At the ML-r²SCAN+rVV10 level, amorphous Hf48Si29Al23 oxide (remark: a learned potential made the glass) shows a mass density (ρ) of 6.04 g/cm3.
According to ML-r²SCAN+rVV10, amorphous Ge28Sb25Sn5Se42 (remark: a learned potential made the glass) has a mass density (ρ) of 5.24 g/cm3.
According to ML-r²SCAN+rVV10, amorphous Ag–Te–Se (24 at.% Ag, 42 at.% Te and 34 at.% Se) (remark: a learned potential made the glass) has a mass density (ρ) of 6.34 g/cm3.
According to ML-r²SCAN+rVV10, amorphous Ge24Se61Te15 (remark: a learned potential made the glass) has a mass density (ρ) of 4.40 g/cm3.
At the ML-r²SCAN+rVV10 level, amorphous magnesium silicon titanium oxide (Si/(Mg+Si+Ti) = 0.29, Ti/(Mg+Si+Ti) = 0.18) (remark: a learned potential made the glass) shows a mass density (ρ) of 3.06 g/cm3.
At the ML-r²SCAN+rVV10 level, amorphous boron hafnium oxide (Hf/(B+Hf) = 0.46) (remark: a learned potential made the glass) shows a mass density (ρ) of 5.88 g/cm3.
According to ML-r²SCAN+rVV10, amorphous hafnium zirconium strontium aluminum oxide (Zr/(Hf+Zr+Sr+Al) = 0.24, Sr/(Hf+Zr+Sr+Al) = 0.21, Al/(Hf+Zr+Sr+Al) = 0.14) (remark: a learned potential made the glass) has a mass density (ρ) of 6.56 g/cm3.
According to ML-r²SCAN+rVV10, amorphous Zn68Si16Sc8Sn8 oxide (remark: a learned potential made the glass) has a mass density (ρ) of 4.96 g/cm3.
According to ML-r²SCAN+rVV10, amorphous Si32Ge14Se54 (remark: a learned potential made the glass) has a mass density (ρ) of 3.63 g/cm3.
According to ML-r²SCAN+rVV10, amorphous LaAlHfON (22.2 at.% La, 10.9 at.% Al, 8.8 at.% Hf, 39.5 at.% O and 18.6 at.% N) (remark: a learned potential made the glass) has a mass density (ρ) of 6.34 g/cm3.
According to ML-r²SCAN+rVV10, amorphous tantalum gallium germanium zirconium oxide (Ga/(Ta+Ga+Ge+Zr) = 0.19, Ge/(Ta+Ga+Ge+Zr) = 0.11, Zr/(Ta+Ga+Ge+Zr) = 0.11) (remark: a learned potential made the glass) has a mass density (ρ) of 6.62 g/cm3.
At the ML-r²SCAN+rVV10 level, amorphous HfScSiON (32.5 at.% Hf, 4.8 at.% Sc, 2.4 at.% Si, 27.2 at.% O and 33.2 at.% N) (remark: a learned potential made the glass) shows a mass density (ρ) of 9.11 g/cm3.